Rough figures, taken from calculations and perturbed at random.

The vacancy formation energy that approximate DFT (r2SCAN) assigns to V_Ni-mediated Mg_Ni diffusion in fcc nickel is 1.56 eV.
The table lists the approximate hybrid DFT (HSE06) conduction band offset (Si0.75Ge0.25 less Si) for the interface of Si0.75Ge0.25 on Si(001) (remark: the alloy is an ordered stand-in) as about -0.15 eV.
We report the approximate HSE06+SOC hole barrier from the first layer into the second for the junction between GaAs₁₋ₓPₓ (x = 0.5625) and In₀.₅₆₂₅Ga₀.₄₃₇₅As₀.₁₈₇₅P₀.₈₁₂₅, (001) orientation, at the in-plane lattice constant of GaAs as 0.2 eV.
In the case of interstitial chlorine at the interface of germanium grown on (111)-oriented silicon (1.95×10¹⁴ per cm²) (remark: another sort of site lies lower), the energy relative to the main interface site (in place of Si, in the second atomic layer of Si) from approximate DFT (r2SCAN) is about -0.46 eV.
Modelling the F_O-Ga_Zr associate in baddeleyite (zirconium oxide) (remark: the host may rearrange around F_O–Ga_Zr(+2)) with approximate PBE0, one finds that the transition level above valence band (+2/+1) is about 0.67 eV.
The approximate DFT (r2SCAN) prediction for the metastable transition level above valence band (-1/-2) of the Al_Zr-Sr_Hf associate in hafnium zirconate (HfZrO₄) (#7, an ordered alloy) (remark: the host may rearrange around Al_Zr–Sr_Hf(-1)) is about 1.01 eV.
Turning to the Al_Hf-N_O associate in ferroelectric orthorhombic hafnium dioxide (remark: Al_Hf–N_O(+4) has rearranged away from the named sites; the host may rearrange around N_O(+5); N_O(+5) may not be converged), the approximate DFT (r2SCAN) binding energy (positive if they attract) (Al_Hf(-1) + N_O(+5) → Al_Hf–N_O(+4)) amounts to 3.63 eV.
Result for the Ca_Hf-F_O associate in monoclinic hafnium dioxide (remark: the host may rearrange around Ca_Hf–F_O(+1)), approximate hybrid DFT (HSE06) level, transition level above valence band (+1/-1): about 0.65 eV.
Approximate hybrid DFT (HSE06) | the Nb_Hf-V_O associate in baddeleyite-type hafnium dioxide | transition level below conduction band (+3/+2) | about 2.4 eV
Entry for the S_O-Si_Ga associate in monoclinic gallia: approximate PBE0 transition level above valence band (+3/+1) = about 1.61 eV.
Approximate DFT (r2SCAN) puts the unrelaxed work of separation for a crystalline Nb₃TiC₄ electrode on HfO₂, with 7 O/nm² at the interface (remark: a learned potential made the glass) at about 3.24 J/m².
With exchange and correlation described by approximate DFT (r2SCAN), the transition level above valence band (-2/-4) for the Si_Hf-Si_Hf associate in monoclinic hafnium dioxide (#14) (remark: some electrons of Si_Hf–Si_Hf(-4) may be the host's own; Si_Hf–Si_Hf(-4) may not be converged) is about 4.92 eV.
For the V_C-V_C associate in diamond (carbon), approximate DFT (r2SCAN) gives the binding energy (positive if they attract) (v_C(0) + v_C(+1) → v_C–v_C(+1)) as 3.83 eV.
The value we adopt for the approximate hybrid DFT (HSE06) binding energy (positive if they attract) (between neutral defects) of the N_S-P_S associate in molybdenite (molybdenum(IV) sulfide) (#194) is about 0.7 eV.
For C2/c Cu₆Sn₅(001) on top of Pm3̄m TbMg(110), we find the approximate r2SCAN+rVV10 work of separation to be 2.55 J/m².
